Values estimated by a neural network for materials that may not exist (not first-principles results)

formula  symmetry  method  result
NaTa<sub>3</sub>O<sub>8</sub>  #11  ML-DFT (r2SCAN)  mean atomic volume 13 Å³/atom
USCl<sub>4</sub>  #36  ML-HSE06+D3  estimated E<sub>g</sub> (direct) 2.9 eV
LaNiFGe2  P4/nmm  ML-DFT (r2SCAN)  minimum plasma energy ħω_p 1.7 eV
NbIrRu<sub>4</sub>Rh  #186  ML-DFT (r2SCAN)  current spin polarization 2 %